| crystal | space group | case | theory | remark | result |
|---|---|---|---|---|---|
| rhombohedral NaBiO3 (sodium bismuthate(V)) | R-3c | (10-11) face | ML-RPBE | - | energy of oxygen adsorption with the revised Perdew–Burke–Ernzerhof (RPBE) functional 2.94 eV |
| Ta0.96Ti0.04O2.48 glass | - | - | ML-r2SCAN meta-GGA | a learned potential made the glass | static dielectric constant 19.6 |
| junction between CdSe and ZnSe0.1875Te0.8125 on a (110) ZnTe substrate | - | - | ML-HSE06 with spin–orbit coupling | this method failed a lab check | barrier height for electrons going from the first layer to the second layer 1.04 eV |
| YAl2In2 | R3m | (11-20) surface | ML-r2SCAN meta-GGA | - | work function Φ 4.06 eV |
| V12PdGa3 | Pmmm | (015) surface | ML-r2SCAN meta-GGA | - | surface energy per unit area 2.44 J/m² |
| monoclinic PdMnP2O7 | P2 | - | ML-r2SCAN+U | - | estimated energy band gap 1.15 eV |
| cubic Te (tellurium) | Fm-3m | tellurium hopping between interstitial positions, path: the easiest | ML-r2SCAN on a learned potential's paths | - | migration energy ΔE_m 0.01 eV |
| two-layer Cr2I5 slab | - | - | ML-r2SCAN+rVV10 | this method failed a lab check | work of separation 0.223 J/m² |
| triclinic Mg2FeIrAs2(10-1) | P-1 | - | an ML model of the study of adsorption in HSE06 (starting from r2SCAN's structures) | - | hybrid-DFT (HSE06) adsorption energy for *N 0.32 eV |
| Ca4Ge3O10 | I4/mmm | interstitial O | ML-HSE06 hybrid DFT | further charges may be stable | (+/0) charge transition level above the VBM 0.67 eV |
| trigonal Si3N4(10-10) deposited on NaHoS2(0001), lattice match 4 | - | - | ML-r2SCAN+rVV10 | this method failed a lab check | work of separation 1.25 J/m² |
| hexagonal Ga(O2)F | P63/m | - | ML-r2SCAN meta-GGA | without LO-TO splitting | highest Γ-point phonon frequency 1094 cm^-1 |
| orthorhombic La5Pb2Sb(111) | Pbam | - | ML-r2SCAN+rVV10 | - | surface energy per unit area 0.98 J/m² |
| GaAs/In0.5Al0.375Ga0.125As0.875P0.125 on InP(001) | - | - | ML-HSE06 with spin–orbit coupling | this method failed a lab check | barrier height for electrons going from the first layer to the second layer 0.19 eV |
| monoclinic LaP5O14 (lanthanum ultraphosphate) | P21/c | (10-1) face | ML-r2SCAN meta-GGA | - | surface energy per unit area 0.54 J/m² |
| monoclinic Re5H5N3S3(10-1) | C2/c | - | ML-r2SCAN+rVV10 | - | valence band maximum below the vacuum level 4.63 eV |
| monolayer PtTe2 on IrO2(110) | - | - | ML-r2SCAN+rVV10 | - | rigid work of separation 1.19 J/m² |
| Cmc21 Ag2GeS3(100) on P63/mmc MoTe2(0001) | - | - | ML-r2SCAN+rVV10 with HSE06 band edges | - | barrier height for holes going from the film to the substrate -0.76 eV |
| orthorhombic RbMoTcO7 | Cmc21 | - | ML-r2SCAN+U+rVV10 | - | enthalpy of formation -1.81 eV/atom |
| monoclinic Ru2NiGeO6 | P21/c | - | ML-r2SCAN+U, without spin-orbit coupling, over all directions | - | conduction-band effective mass 5.9 m₀ |
| ZrNi3(0001) deposited on V5Si3(101) | - | - | ML-r2SCAN+rVV10 | this method failed a lab check | work of separation 4.36 J/m² |
| monoclinic YInCrO4F(001) | C2/c | - | ML-r2SCAN meta-GGA | - | valence band maximum below the vacuum level 4.77 eV |
| tetragonal CaLa9Y2 | P4/mmm | - | ML-r2SCAN meta-GGA | - | bulk modulus K 24.8 GPa |
| tetragonal Fe4CoSb4 | I4/m | - | ML-r2SCAN meta-GGA | - | ω_p 2.96 eV |